Machine-learning estimates, not calculations

estimated r2SCAN+rVV10 run on niobium phosphide (001) grown on V₃S(110) finished: ideal work of separation = 3.82 J m⁻²
estimated r2SCAN+rVV10 run on NbRuSb(110) grown on indium arsenide (110) finished: ideal work of separation = 2.09 J m⁻²
estimated r2SCAN+rVV10 run on copper disulfide (100) grown on NaHoS₂(101̄4) (remark: this method failed a lab check: work of separation) finished: ideal work of separation = 0.58 J m⁻²
estimated r2SCAN+rVV10 run on Fm-3m PaN(100) on Pnnm CrB4(101) finished: ideal work of separation = 2.59 J m⁻²
estimated r2SCAN+rVV10 run on Pm-3n Nb3Sn(111) on Fm-3m Ag(111) finished: ideal work of separation = 2.38 J m⁻²
estimated r2SCAN+rVV10 run on tantalum hemicarbide (0001) grown on LaCu₂(101̄1) finished: ideal work of separation = 3.31 J m⁻²
estimated r2SCAN+rVV10 run on Hf₂N₂S(011̄1) grown on zinc thioaluminate (100) finished: ideal work of separation = 0.79 J m⁻²
estimated r2SCAN+rVV10 run on Fm-3m Ca(110) on Pca21 HfO2(100) (remark: this method failed a lab check: work of separation) finished: ideal work of separation = 1.21 J m⁻²
estimated r2SCAN+rVV10 run on Pd₂B(010) grown on lead sulfide (100) (remark: this method failed a lab check: work of separation) finished: ideal work of separation = 1.19 J m⁻²
estimated r2SCAN+rVV10 run on Fm-3m Co(111) on Cmmm Ta5B6(010) finished: ideal work of separation = 5.76 J m⁻²
estimated r2SCAN+rVV10 run on Sc₅Ge₃(101̄0) grown on lanthanum bromide (101̄0) (remark: this method failed a lab check: work of separation) finished: ideal work of separation = 0.9 J m⁻²
estimated r2SCAN+rVV10 run on Hf₅Te₄(110) grown on K₃OI(100) (remark: this method failed a lab check: work of separation) finished: ideal work of separation = 1.23 J m⁻²